Approximate values: calculated results with some random noise added.

The approximate HSE energy of segregation to the interface from within InP for O in place of As or P at the interface of In0.5Ga0.5As on InP(001) (1.43×10¹⁴ per cm²) is about -0.01 eV.
The predicted Em (3D) for interstitial La (La_i) diffusion in BeO (beryllium oxide) (P6_3mc, #186, wurtzite, charge state +3), using approximate HSE, is about 2.28 eV.
Our approximate r²SCAN estimate of the metastable (+/2+) double donor level above the valence band for the F–H complex (F_O–H_i) in α-quartz SiO2 (P3_221, #154) is about 3.73 eV.
Approximate r2SCAN+rVV10 with HSE06 band edges predicts the conduction band offset ΔEc (positive if lower in SnSb2Te4) for a GeSe/SnSb2Te4 van der Waals heterostructure to be about 1.62 eV.
Approximate r²SCAN puts the binding energy for Bi_Ge^+ + Bi_Ge^+ ⇌ (Bi_Ge-Bi_Ge)^2+ (isolated defects minus complex) for the Bi–Bi complex (Bi_Ge–Bi_Ge) in Ge-I at -0.06 eV.
We consider AlP(110) [F-43m] on CdZnTe2(100) [P-4m2] [zincblende (110)], for which the approximate r2SCAN+rVV10 with HSE06 band edges conduction band offset ΔEc (positive if lower in CdZnTe2) is about -0.05 eV.
With approximate r²SCAN, the metastable (0/+) donor level above the valence band for interstitial H next to interstitial O in bixbyite In2O3 (Ia-3) is 1.49 eV.
The approximate r²SCAN result for the solute segregation energy at the strongest trapping site of Ni with F in solid solution (700 K) is about -1.47 eV.
For the binding energy for neutral defects (isolated defects minus complex) for the N–vacancy complex (N_Se–V_Zn) in zinc blende ZnSe (F-43m, #216) (remark: the host may rearrange around N_Se–v_Zn(0); N_Se–v_Zn can rearrange into a lower defect), the approximate HSE value is 1.09 eV.
The energy of segregation to the interface from within In0.5Ga0.5P obtained with approximate r²SCAN for B substituting for Al, Ga or In at the In0.5Al0.5P/In0.5Ga0.5P(001) interface (1.55 × 10¹⁴ atoms per square centimeter) is about -0.1 eV.
The E_seg (bulk → site) that approximate HSE06 + SOC assigns to a-Ti0.50Ge0.50/Ge contact sample #2 with Ge-site Se in the film (site #7, neighbors 4 × Ti, 1 × Ge) is about -3.07 eV.
Method: approximate r2SCAN+rVV10 with HSE06 band edges; property: barrier height ΦBp; structure: NiSi(111) [Pnma] deposited on CdSe(100) [F-43m] (remark: this method failed a lab check: a barrier's change between two metals on one substrate); value: 1.6 eV.
